Estimates, from a fitted model

For each compound: ML-estimated atomic volume [Å³ per atom]; ML-estimated melting point [K]
FeGd2SbO7 | 12.30, 1936
TaH6C2Br3S2 | 17.00, 486
Ga2Se3O12 | 13.25, 940
SnGaKS4 | 27.1, 1028
BaZn0.8Mg1.2Bi2 | 31.8, 1098
FeH9C3BrO (P21/c, #14) | 10.32, 414
Ge2H18C6S | 10.42, 301
C9.97B0.03H5F5Fe | 11.54, 483